README: all listed values are machine-learned estimates of what the stated method would give and should not be cited as calculations or measurements. Some random noise has been added.

ML-estimated HSE06 E<sub>bind</sub> (neutral pair from neutral constituents, positive means attraction) for the Sr<sub>Ge</sub>-Zr<sub>i</sub> associate in α-Ge: about 2.5 eV.
[ML-estimated HSE06] The total binding energy (energy released on assembling the neutral cluster from isolated neutral defects) for the Al3TeV complex in diamond cubic Si (Fd-3m) is 6.0 eV.
Based on ML-estimated HSE06, the binding energy of the complex for neutral pair from neutral constituents (isolated defects minus complex) for the Ru_i–Re_Si center in zinc blende Si0.5Ge0.5 (#216, an ordered alloy) is estimated at about 2.04 eV.
Question: For interstitial Cr added to the vacancy-centred Sn4V cluster in diamond-cubic Ge (Fd-3m), what is the interstitial binding energy (relative to the existing neutral cluster and a distant neutral interstitial, positive if bound) in ML-estimated HSE06? Answer: 1.9 eV.
Based on ML-estimated HSE06, the neutral-interstitial binding energy for a vacancy with one C on neighbouring lattice sites in diamond-cubic Ge (Fd-3m) after capturing the B interstitial is estimated at 5.5 eV.
In ML-estimated HSE06, the association energy for neutral pair from neutral constituents (energy released on pairing) associated with O on Si's site next to interstitial Ni in zinc-blende SiGe (F-43m, an ordered alloy) is 1.15 eV.
Next is a pair made of Ge-site La and Si-site Fe in zinc-blende SiGe (an ordered alloy), where ML-estimated HSE06 puts the pairing energy (positive = bound) for neutral pair from neutral constituents at about 1.7 eV.
The predicted cumulative binding energy for the vacancy-dopant cluster Sb3V in α-Ge (remark: all defects neutral), using ML-estimated HSE06, is 4.68 eV.
The ML-estimated HSE06 number for the incremental interstitial binding energy of Ti at an interstitial site added to a vacancy with two Se on neighbouring lattice sites in diamond-cubic Ge (remark: all defects neutral) is about 2.12 eV.
ML-estimated HSE06 | the complex formed by a substitutional Ag impurity and a substitutional C impurity in diamond cubic Si | binding energy (positive if they attract) (between neutral defects) | about 0.4 eV
What does ML-estimated HSE06 give for the binding energy of the added interstitial of a cluster of one S substituted next to a vacancy in diamond-cubic Ge (Fd-3m) with the H_i defect attached (remark: all defects neutral)? 1.81 eV.
ML-estimated HSE06 | the vacancy-dopant cluster AlMgV in diamond-cubic Ge | total association energy (energy released when the vacancy and all dopants come together, all species neutral) | about 2.3 eV
ML-estimated HSE06 | substitutional O neighboring substitutional Zn (O_Ge–Zn_Ge) in diamond-cubic Ge (Fd3̄m, no. 227) | binding energy (positive if they attract) (between neutral defects) | 1.69 eV
The ML-estimated HSE06 number for the binding energy (positive if they attract) (between neutral defects) of Sb_Ge-Ag_Si in zinc-blende Si0.5Ge0.5 (F-43m, No. 216, an ordered alloy) is 1.4 eV.
The overall binding energy that ML-estimated HSE06 assigns to a dopant-vacancy complex of composition GaB2V in germanium (Ge) (remark: all defects neutral) is 0.8 eV.
